Machine-learning estimates, not calculations

ML-predicted r2SCAN+rVV10 run on film of VP(10-10) on CaCl2(100) (remark: this method failed a lab check: work of separation) finished: separation work = 0.3 J/m2
ML-predicted r2SCAN+rVV10 run on Pnma Ru2Si(010) on I41/amd LuVO4(110) (remark: this method failed a lab check: work of separation) finished: separation work = 1.1 J/m2